compound  space group  theory  remark  predicted VBM–CBM gap [eV]
Li3Hf2Ta3Zn2Ir10  P1  ML-r2SCAN meta-GGA  -  0.00
MnGa3Sb10O24  C2/m  ML-r2SCAN meta-GGA  -  0.72
LiHTeO4  Pc  ML-r2SCAN+rVV10  -  3.06
Ac2NiSi  Amm2  ML-r2SCAN meta-GGA  -  0.00
BaIn4Se7  Pc  ML-r2SCAN meta-GGA  -  1.67
TiTa8  I4/mmm  ML-DFT (PBEsol)  -  0.00
TiCu3Al  R-3m  ML-r2SCAN meta-GGA  -  0.00
AgPb2Ni2V3O12  I41/acd  ML-r2SCAN meta-GGA  -  2.00
La12SbTeSe2S8  Imma  ML-r2SCAN+rVV10  -  0.00
ZrNb3O  P4/nmm  ML-r2SCAN meta-GGA  -  0.00
Dy3PbRu  Pm-3m  ML-DFT (PBEsol)  4f levels left out  0.00
VW2Mn5B2  P4/mbm  ML-r2SCAN meta-GGA  -  0.00